ML-r2SCAN gives Mg21Si17.1B4.7O46.9N10.3 glass (remark: a learned potential made the glass) a static dielectric constant of 7.8.

an ML model of the study of adsorption in HSE06+D4 (starting from r2SCAN's structures) gives the (121) surface plane of Cu3Sn2 in P4/m an adsorption energy of H by HSE06+D4 of -0.17 eV.

ML-r2SCAN with HSE06 band edges gives LaZn on N-terminated diamond(001) (remark: this method failed a lab check) an electron barrier of 3.61 eV.

ML-r2SCAN gives the LuSi/AlN (0001) interface an interface energy of 1.83 J/m².

an ML model of the study of adsorption in HSE06+D4 (starting from r2SCAN's structures) predicts that the (210) surface plane of K19Tc4O11 in Pm-3 has an adsorption energy of O by HSE06+D4 of -0.78 eV.

ML-r2SCAN+rVV10 predicts that a cubic TiRu (111)/MoS3 (100) (Pnma) junction (remark: this method failed a lab check) has a work of separation of 2.99 J/m².

ML-HSE06 with spin–orbit coupling predicts that the CdS0.8125Se0.1875/ZnS0.25Te0.75 heterojunction, (001) orientation, at the in-plane lattice constant of Hg0.6875Zn0.3125Se (remark: this method failed a lab check) has a hole barrier from the first layer into the second of -1.06 eV.

ML-r2SCAN gives aluminum-cobalt-tantalum-silicon glass (14 at.% Al, 12 at.% Co, 4 at.% Ta and 70 at.% Si) (remark: a learned potential made the glass; the modulus is about 15% above a fully relaxed glass's) a Young's modulus of 122 GPa.

ML-r2SCAN+rVV10 with HSE06 band edges predicts that a film of cubic CdF2 (110) on monoclinic BiO2 (100) has a valence offset (film less substrate) of -1.87 eV.

ML-r2SCAN with HSE06 band edges gives the Nb6C5/ZnS (001) interface (remark: this method failed a lab check) an electron barrier of 1.01 eV.

ML-r2SCAN predicts that a PtW/ZrO2 gate stack (remark: a learned potential made the glass; this method failed a lab check) has an effective work function of 4.42 eV.

ML-r2SCAN predicts that the (11-20) surface of La2AgCu3 in R-3m has a work function of 3.10 eV.

ML-r2SCAN predicts that Sb on In2AsP(110) has an interface energy of 0.52 J/m².

ML-r2SCAN+rVV10 with HSE06 band edges gives 1L PtSe2 supported on Fe (100) (remark: this method failed a lab check) an electron barrier of 1.17 eV.

ML-r2SCAN+rVV10 with HSE06 band edges gives Ni(001) on Cu2O(111) (cuprite structure) an electron barrier of 1.00 eV.

ML-r2SCAN+rVV10 predicts that PrAg3Te3 in R-3 has a hole mass of 0.47 m_e.

ML-r2SCAN gives the (10-11) surface plane of ScHf3Zn8 in P3m1 a work function of 3.96 eV.

ML-r2SCAN gives the Pt3Sn/AlGaSb2 (001) interface an interface energy of -0.56 J/m².

ML-r2SCAN gives Y3InTe6 in I41/amd an electronic permittivity by r2SCAN of 8.5.

ML-GW (G₀W₀@HSE06) gives Hg7P6Br4 in P21/c a predicted band gap of 2.47 eV.

ML-r2SCAN predicts that the Sc3CoC4/Si (100) interface, with interfacial Zr has an interface energy of 0.16 J/m².

ML-B3LYP gives AlSiP in R3m a predicted band gap of 2.02 eV.

ML-r2SCAN gives Ca3YN3 in P63/m (remark: without LO-TO splitting) a highest zone-center phonon frequency of 548 cm-1.

ML-r2SCAN+rVV10 gives Ca2BN2H in P-1 a mean electron effective mass of 1.14 m_e.

ML-r2SCAN predicts that HfSnB2P2 in P6/mmm (remark: without LO-TO splitting) has a highest zone-center phonon frequency of 761 cm-1.

ML-r2SCAN predicts that Ti9TeSe17 in P31m has a bulk modulus of 26.1 GPa.

an ML model of the study of a defect (r2SCAN, against HSE06's band edges) gives Th replacing Ba in Au3BaGaS4 in #15 (remark: further charges may be stable) a defect's formation energy in mid-gap, under the growth that favours it of 2.58 eV.

ML-r2SCAN+rVV10 gives the (100) surface plane of BaZrAlGeS6 in C2/m (from the bulk band edges) an ionization energy of 5.29 eV.

ML-r2SCAN+D3 predicts that silicon-arsenic-antimony-tellurium-sulfur glass (18 at.% Si, 12 at.% As, 8 at.% Sb, 51 at.% Te and 11 at.% S) (remark: a learned potential made the glass) has a formation energy of -0.06 eV/atom.

ML-r2SCAN, quasi-harmonic to first order predicts that BaGdZn2Ge2 in P63/mmc has a mean linear thermal expansion at 300 K by r2SCAN of 13.3 10⁻⁶/K.

ML-r2SCAN with HSE06 band edges predicts that Al vacancy in Ag2CdZn3Al2S8 in P1 (remark: further charges may be stable) has a transition level above valence band (0/-1) of 1.25 eV.

ML-r2SCAN predicts that germanium in copper at 550 K has a free energy of segregation to grain boundaries of -0.39 eV.